CoAl(110)/BaWO4(001) interface by ML-r2SCAN+rVV10 with HSE06 band edges → Φ_Bn 1.90 eV
Fm-3m RbF(100) on F-43m CdTe(110), fit 2 by ML-r2SCAN+rVV10 (remark: this method failed a lab check) → ideal work of separation (W_sep) 0.20 J m⁻²
bilayer NbIr2S3 by ML-r2SCAN+rVV10 (remark: this method failed a lab check) → work of adhesion (W_ad) 0.423 J m⁻²
MnO6WZn2 (P21/c) by ML-r2SCAN+U → effective mass of a hole (m*_h) 5.9 mₑ
CaCd4Ge2Se3Te4 (P3m1) by ML-DD-RSH-CAM with spin-orbit coupling → estimated VBM–CBM gap 1.33 eV
chalcopyrite CuBS2(110) deposited on orthorhombic ScAlN2(100) [wurtzite (11-20)], fit 2 by ML-r2SCAN+rVV10 with HSE06 band edges → VBO (CuBS2 − ScAlN2) 0.61 eV
TaS (tantalum monosulfide) (P-6m2) by ML-r²SCAN → resistivity ρ at 300 K 23.9 μΩ cm
Ca7NiMo8O32 (P1), (011) surface by an ML model of the study of adsorption in HSE06 (starting from r2SCAN's structures) → E_ad of S using HSE06 1.39 eV
Ti8Nb4Al3W2C9 (C2/c) by ML-r²SCAN → ħω_p 2.49 eV
NiSiO3 (nickel metasilicate) (R-3) by ML-r2SCAN+U → estimated VBM–CBM gap 4.24 eV
β-Al0.5In0.25Ga1.25O3/β-AlGaO3 heterostructure, pseudomorphic on β-Al0.5Ga1.5O3(010) by an ML model of a dielectric-dependent hybrid+SOC (remark: this method failed a lab check) → CBO (β-AlGaO3 − β-Al0.5In0.25Ga1.25O3) 0.92 eV
orthorhombic CsPbBr3(010) deposited on tetragonal SnO2(101) by ML-r2SCAN+rVV10 with HSE06 band edges → VBO (CsPbBr3 − SnO2) 2.55 eV
amorphous La-B-Cu alloy (26 at.% B and 18 at.% Cu, balance La) by ML-r²SCAN (remark: a learned potential made the glass) → mass per unit volume 6.19 g cm⁻³
Hg0.6875Cd0.3125Te/InSb heterostructure, pseudomorphic on CdTe(001) by ML-HSE06+SOC (remark: this method failed a lab check) → CBO (InSb − Hg0.6875Cd0.3125Te) 0.29 eV
FeSiTi (P-3m1) by ML-r²SCAN → resistivity ρ at 300 K 78 μΩ cm
crystalline RuC on amorphous SiO2 by ML-r²SCAN (remark: a learned potential made the glass) → unrelaxed work of separation 0.67 J m⁻²